(001) Pd$_5$PtSnGe$_2$ surface (P2$_1$2$_1$2$_1$, No. 19) by ML-RPBE → adsorption energy of atomic oxygen at the GGA-RPBE level 1.41 eV
BaMo(PO$_4$)$_2$ (P$\bar{1}$, No. 2), Ba diffusion via vacancies, ion charge: 2, path: the easiest by ML-HSE06 on a learned potential's paths → migration energy 1.63 eV
InTh2P2 (I4/mmm), (105) surface by ML-r²SCAN → workfunction 3.43 eV
C$_{30}$H$_{24}$AlAs$_4$O$_8$ (P$\bar{1}$, No. 2) by ML-HSE06 → estimated band gap 3.24 eV
ZrW4B5 (Cmcm), (041) surface by ML-r²SCAN → E$_{surf}$ 2.93 J m⁻²
monolayer WS$_2$ with an a-DyO$_{1.09}$N$_{0.27}$ overlayer by ML-r²SCAN with hybrid band edges (remark: a learned potential made the glass; this method failed a lab check; 4f levels left out) → band offset CBM(insulator) − CBM(semiconductor) 2.52 eV
Zr$_{64}$Hf$_{36}$ metallic glass (2.445 g/cm3) by ML-r²SCAN+rVV10 (remark: a learned potential made the glass) → elastic modulus (E) 80 GPa
a-Al$_2$O$_3$ with a largely disordered Ta$_3$Zr metal gate by ML-r²SCAN (remark: a learned potential made the glass; this method failed a lab check) → EWF 3.75 eV
(104) Na$_6$BaO$_4$ surface (P4$_2$/nmc, No. 137) by ML-r²SCAN → E$_{surf}$ 0.52 J m⁻²
LiSr3As2H (Pnma) by ML-r²SCAN → valence-band hole effective mass 0.92 mₑ
amorphous Hf66B34 oxynitride with 50% N by ML-r²SCAN with HSE06's shift (remark: a learned potential made the glass; this method failed a lab check) → estimated Tauc gap energy E$_T$ 3.53 eV
ZnIn$_2$Ga$_2$ (P4/mbm, No. 127) by ML-r²SCAN → estimated band gap 0.00 eV
SrCuF$_4$ (Cmc2$_1$, No. 36), 300 K by ML-r²SCAN → isotopically pure lattice thermal conductivity 1.32 W/(m·K)
Al7GaGe24N40 (Pnma) by ML-r²SCAN → estimated band gap 2.29 eV
amorphous 84SiO$_2$·13GeO$_2$·3MgO by ML-r²SCAN+rVV10 (remark: a learned potential made the glass) → energy of formation from the elements -2.80 eV/atom
MgGaAlSe$_4$ (I$\bar{4}$, No. 82) by ML-HSE06 → ion-clamped dielectric constant 5.31